Surrogate-model predictions

{"compound": "trigonal Co2AlSi2 (01-11)/tetragonal BaTiO3 (110) interface", "method": "ML-estimated r2SCAN+rVV10", "remark": "this method failed a lab check: work of separation", "work of separation [J/m²]": 1.27}
{"compound": "rhombohedral InF3 (0001)/β-TeO3 (10-11) interface", "method": "ML-estimated r2SCAN+rVV10", "work of separation [J/m²]": 0.95}
{"compound": "tetragonal LuPO4 (100)/cubic InAs (110) interface", "method": "ML-estimated r2SCAN+rVV10", "work of separation [J/m²]": 0.78}
{"compound": "hexagonal Zn (0001)/tetragonal AgAlSe2 (101) interface", "method": "ML-estimated r2SCAN+rVV10", "remark": "this method failed a lab check: work of separation", "work of separation [J/m²]": 0.73}
{"compound": "Mo-ended MoB2 (0001)/CuZn (110) interface", "method": "ML-estimated r2SCAN+rVV10", "remark": "this method has passed no lab check, and failed one on pairs that react", "work of separation [J/m²]": 3.91}
{"compound": "C11b TaNi2 (001)/orthorhombic Pd3Te2 (010) interface", "method": "ML-estimated r2SCAN+rVV10", "work of separation [J/m²]": 3.17}
{"compound": "β-BeO2H2 (001)/trirutile-type MgTa2O6 (100) interface", "method": "ML-estimated r2SCAN+rVV10", "work of separation [J/m²]": 1.19}
{"compound": "orthorhombic HfTe5 (010)/trigonal Sm2O2S (0001) interface", "method": "ML-estimated r2SCAN+rVV10", "remark": "this method failed a lab check: work of separation", "work of separation [J/m²]": 0.28}
{"compound": "W(110) on CaMoO4(112) (scheelite structure)", "method": "ML-estimated r2SCAN+rVV10", "remark": "this method failed a lab check: a work of adhesion's change between two substrates", "work of separation [J/m²]": 1.31}
{"compound": "SrO (110)/Ce (001) interface", "method": "ML-estimated r2SCAN+rVV10", "remark": "this method failed a lab check: a work of adhesion's change between two substrates", "work of separation [J/m²]": 1.78}
{"compound": "Fm-3m Cu(110) on P-62m CaAgAs(0001)", "method": "ML-estimated r2SCAN+rVV10", "remark": "this method failed a lab check: work of separation", "work of separation [J/m²]": 1.19}
{"compound": "cubic HoTe (100)/tetragonal PrOCl (001) interface", "method": "ML-estimated r2SCAN+rVV10", "remark": "this method failed a lab check: work of separation", "work of separation [J/m²]": 0.3}
{"compound": "cubic BaS (100)/rhombohedral MoS2 (0001) interface", "method": "ML-estimated r2SCAN+rVV10", "work of separation [J/m²]": 0.36}
{"compound": "I4/mcm Ta2Ni(101) on Fddd TiSi2(111)", "method": "ML-estimated r2SCAN+rVV10", "work of separation [J/m²]": 5.4}
{"compound": "cubic PbF2 (110)/cubic K2Pt (110) interface", "method": "ML-estimated r2SCAN+rVV10", "work of separation [J/m²]": 0.74}
{"compound": "I4/mcm Nb5Si3(100) on P4/mmm K2PdCl4(001)", "method": "ML-estimated r2SCAN+rVV10", "remark": "this method failed a lab check: work of separation", "work of separation [J/m²]": 1.57}
{"compound": "Pm-3n Nb3Au(111) on F-43m ZnS(111)B", "method": "ML-estimated r2SCAN+rVV10", "remark": "this method failed a lab check: work of separation", "work of separation [J/m²]": 2.38}
{"compound": "Fm-3m Au(111) on Pm-3m Ti3AlN(100)", "method": "ML-estimated r2SCAN+rVV10", "work of separation [J/m²]": 3.04}
{"compound": "hexagonal ZnO (11-20)/tetragonal BaO2 (001) interface", "method": "ML-estimated r2SCAN+rVV10", "work of separation [J/m²]": 1.33}
{"compound": "Fm-3m DyH2(110) on P63/mmc Hf(10-11)", "method": "ML-estimated r2SCAN+rVV10", "work of separation [J/m²]": 2.1}
{"compound": "cubic AlP (100)/cubic Li2S (110) interface", "method": "ML-estimated r2SCAN+rVV10", "work of separation [J/m²]": 1.05}
{"compound": "NaCl-type TbAs (100)/orthorhombic Ir2Si (001) interface", "method": "ML-estimated r2SCAN+rVV10", "work of separation [J/m²]": 2.41}
{"compound": "orthorhombic Sr2Ta2O7 (010)/NaCl-type KI (110) interface", "method": "ML-estimated r2SCAN+rVV10", "work of separation [J/m²]": 0.41}
{"compound": "hexagonal close-packed Os (10-10)/olivine-type BeAl2O4 (100) interface", "method": "ML-estimated r2SCAN+rVV10", "remark": "this method failed a lab check: work of separation", "work of separation [J/m²]": 2.62}